# Properties predicted by machine learning

ML-hybrid DFT (HSE06) gives Be1 Mg1 O8 Ti2 V2 in Cmc21, no. 36 a CBM effective mass of 4.3 m₀.